Task: estimate the ML-r2SCAN+U+rVV10 result for ordered Mo0.5W0.5O3 [P2/m].
Answer: Young's modulus 150 GPa

Task: estimate the ML-r2SCAN+rVV10 result for amorphous S73P27 oxide (remark: a learned potential made the glass).
Answer: mean bond length 1.662 Å

Task: estimate the ML-r2SCAN meta-GGA result for ZnLaSrSbO6 [P-1].
Answer: highest phonon frequency 704 cm-1

Q: What does ML-r2SCAN+rVV10 give for AgMg(110) on V2C(110) (ζ-Fe2N structure)?
A: The spacing is 1.85 Å.